Learned estimates of DFT results (not first-principles results).

| Compound | Symmetry | Functional | Predicted E_gap [eV] |
|---|---|---|---|
| Zn8Te7S | P-42m | ML-r2SCAN | 1.60 |